According to ML-r2SCAN+rVV10, VSrS3 (No. 36) has a phonon free energy at 200 K of 16.8 meV/atom. At the ML-r2SCAN level, Ga2Cu3Ni6Si (No. 139) shows a minimum plasma energy ħω_p of 4.68 eV. At the ML-r2SCAN level, Al2Sr4N (No. 141) shows an ε2 at 0.5 eV excluding the intraband (Drude) term of 7.6. At the ML-r2SCAN level, a neutral sulfur-site vacancy in Zn8TeS7 (No. 216) (S-rich) shows a formation energy before geometry optimization of 4.55 eV.